Neural-network predictions for possibly hypothetical materials

We ran ML-r²SCAN on a single Co ↔ Si site swap in CoLaSi2 (R-3m) (charge: 0) and found that its formation energy of a pair of neighbouring anti-site defects is 1.48 eV.
When a single Lu ↔ W site swap in WLu6O12 (R-3) (charge: 0) is calculated with ML-r²SCAN, the formation energy of a pair of neighbouring anti-site defects is 1.86 eV.
We ran ML-r²SCAN on a single Te ↔ Au site swap in AuGe5Te4 (R-3m) (charge: 0) and found that its formation energy of a pair of neighbouring anti-site defects is 0.67 eV.
When a single B ↔ Zr site swap in VZrB2 (Amm2) (charge: 0) is calculated with ML-r²SCAN, the formation energy of a pair of neighbouring anti-site defects is 7.22 eV.
We ran ML-r2SCAN+rVV10 on a single Ga ↔ In site swap in ordered In0.5Ga0.5P (I-42d) (charge: 0) and found that its formation energy of a pair of neighbouring anti-site defects is 0.08 eV.
We ran ML-r²SCAN on Ni and Co on each other's sites in Co2Ni3In (Cmmm) (charge: 0) and found that its formation energy of a pair of neighbouring anti-site defects is -0.06 eV.
When a single Bi ↔ Ba site swap in Bi2Ba2O5 (Pnma) (charge: 0) is calculated with ML-r²SCAN, the formation energy of a pair of neighbouring anti-site defects is 1.61 eV.
When a single Zr ↔ Ga site swap in Ga7AlZr7SeO28 (Cm) (charge: 0) is calculated with ML-r²SCAN, the formation energy of a pair of neighbouring anti-site defects is 0.24 eV.